Estimated by a model fitted to DFT

wurtzite GaN, nearest-neighbour configuration of the F interstitial and the V_N defect by ML-predicted HSE06 → binding energy (positive if they attract) (v_N(+1) + F_i(+1) → v_N–F_i(+2)) 2.65 eV
quartz-type GeO2, N substituting for O directly beside the Ti-on-Ge substitution by ML-HSE06 → binding energy (attraction positive) for N_O(0) + Ti_Ge(0) → N_O–Ti_Ge(0) -0.24 eV
cubic ZnSe, Ag_Zn-Hf_Zn complex by ML-predicted HSE06 → stabilization energy of the pair in Ag_Zn(-1) + Hf_Zn(+1) → Ag_Zn–Hf_Zn(0) 0.49 eV
ferroelectric orthorhombic HfO2, Nb on Hf's site next to interstitial H by estimated HSE06 → binding energy associated with Nb_Hf(-1) + H_i(-1) → Nb_Hf–H_i(-2) 0.19 eV
4H-SiC, As-on-Si substitution immediately neighbouring one As atom in place of a host C atom by ML-estimated HSE06 → equilibrium binding energy at the valence band's top -0.53 eV
wurtzite AlN, substitutional P on the N site in the first coordination shell of Li on the Al sublattice by estimated HSE06 → pair binding energy (Li_Al(+1) + P_N(+3) → Li_Al–P_N(+4)) 5.85 eV
bixbyite In2O3 (Ia-3), Li_i defect and Ca on the In sublattice side by side by ML-predicted HSE06 → binding energy at E_F = mid-gap 0.56 eV
β-Si3N4 (P63/m), Al_Si substitutional defect immediately neighbouring Cd occupying one Si site by estimated HSE06 → binding energy (positive if they attract) (Al_Si(-1) + Cd_Si(-2) → Al_Si–Cd_Si(-3)) -1.27 eV
zinc-blende GaP (F-43m), Cd on Ga's site next to W on Ga's site by estimated HSE06 → binding energy (positive if they attract) (Fermi level at the valence band's top) 0.71 eV
diamond (C), nearest-neighbour configuration of the W_C substitutional defect and an interstitial C atom by ML-estimated HSE06 → binding energy (positive if they attract) (W_C(0) + C_i(-1) → W_C–C_i(-1)) 5.51 eV
In0.5Ga0.5As, with In and Ga in alternate (001) planes (the real alloy is mostly random), complex of the S-on-As substitution and a single Al atom replacing In at nearest-neighbour separation by surrogate HSE06 → binding energy (positive if they attract) (Al_In(0) + S_As(+1) → Al_In–S_As(+1)) -0.09 eV
zinc-blende GaAs, complex of Sn occupying one Ga site and Mo substituting for Ga at nearest-neighbour separation by estimated HSE06 → binding energy (positive if they attract) (Mo_Ga(0) + Sn_Ga(+1) → Mo_Ga–Sn_Ga(+1)) 0.05 eV
anatase TiO2, Nb_Ti-Si_Ti pair by ML-predicted HSE06 → binding energy (positive if they attract) (Nb_Ti(+1) + Si_Ti(+1) → Nb_Ti–Si_Ti(+2)) 0.01 eV
2H-WSe2, Cu_W-Fe_W complex by estimated HSE06 → association energy for Cu_W(0) + Fe_W(0) → Cu_W–Fe_W(0) 0.29 eV
hexagonal La2O3, Si occupying one La site immediately neighbouring an interstitial K atom by ML-estimated HSE06 → charge-conserving binding energy for Si_La(+1) + K_i(+1) → Si_La–K_i(+2) 0.41 eV
diamond cubic Si, interstitial Cl next to interstitial Mn by ML-estimated HSE06 → complex binding energy with E_F at the valence band's top 0.13 eV